Rough figures, taken from calculations and perturbed at random.

In this work, the charge-state transition level (1+/0) under the CBM for a complex of a carbon dopant on a nitrogen site and a germanium dopant on an aluminum site in wurtzite AlN at the approximate HSE06 level is about 4.46 eV.
For a complex of a calcium dopant on a zirconium site and a nitrogen dopant on an oxygen site in monoclinic ZrO2, approximate HSE06 gives the charge-state transition level (3+/2+) under the CBM as 3.5 eV.
The short answer is that the approximate HSE06 charge-state transition level (1+/0) under the CBM for C on O's site next to C on O's site in monoclinic ZrO2 (P21/c) (remark: a level of C_O–C_O may be missing) is 1.58 eV.
Modelling Hf on Y's site next to Zr on Y's site in cubic Y2O3 (Ia-3) with approximate HSE06, one finds that the charge-state transition level (2+/1+) under the CBM is about 0.12 eV.
The value we adopt for the approximate HSE06 charge-state transition level (0/1-) under the CBM of a complex of a lithium dopant on an aluminum site and a titanium dopant on an aluminum site in wurtzite AlN is about 4.2 eV.
For a carbon dopant on an oxygen site in m-ZrO2, the approximate HSE06 charge-state transition level (3+/2-) under the CBM is 2.10 eV.
For a complex of a boron dopant on a magnesium site and a sodium dopant on a magnesium site in rock-salt MgO, we find the approximate HSE06 charge-state transition level (1+/0) under the CBM to be about 6.66 eV.
